Surrogate-model predictions

We ran estimated r2SCAN+rVV10 on Pbcn Mo2C(111) on Pnma Ni3B(001) and found that its work of separation is 4.71 J/m².